Surrogate-model predictions

Pm-3n Mo3Ge(100) on I4/mcm Mo5Si3(100) by ML-predicted r2SCAN+rVV10 -> work of interfacial separation 4.45 J/m^2
I-42d CuAlS2(110) on R-3 MnTiO3(10-14) by ML-predicted r2SCAN+rVV10 -> work of interfacial separation 1.23 J/m^2
orthorhombic AuSn4(010)/cubic YPt2(111) by ML-predicted r2SCAN+rVV10 -> work of interfacial separation 2.22 J/m^2
tetragonal NbAs(001)/hexagonal Sr(10-10) by ML-predicted r2SCAN+rVV10 -> work of interfacial separation 2.07 J/m^2
tetragonal Ta4N5(001)/cubic CaO(100) by ML-predicted r2SCAN+rVV10 (remark: this method failed a lab check: work of separation) -> work of interfacial separation 1.54 J/m^2
cubic LaMg2(111)/tetragonal Ca4P2O(001) by ML-predicted r2SCAN+rVV10 (remark: this method failed a lab check: work of separation) -> work of interfacial separation 0.88 J/m^2
cubic HoMg(100)/tetragonal SrWO4(001) by ML-predicted r2SCAN+rVV10 (remark: this method failed a lab check: work of separation) -> work of interfacial separation 2.52 J/m^2
cubic GaAs(100)/tetragonal SrTiN2(001) by ML-predicted r2SCAN+rVV10 -> work of interfacial separation 1.27 J/m^2
orthorhombic BaI2(001)/tetragonal BaTiO3(210) by ML-predicted r2SCAN+rVV10 -> work of interfacial separation 0.99 J/m^2
cubic NaH(100)/cubic ZnSe(110) by ML-predicted r2SCAN+rVV10 -> work of interfacial separation 0.45 J/m^2
hexagonal Pt2B(10-10)/rhombohedral RbErO2(0001) by ML-predicted r2SCAN+rVV10 (remark: this method failed a lab check: work of separation) -> work of interfacial separation 0.56 J/m^2
hexagonal Nb5N6(0001)/cubic K2Se(111) by ML-predicted r2SCAN+rVV10 (remark: this method failed a lab check: work of separation) -> work of interfacial separation 1.83 J/m^2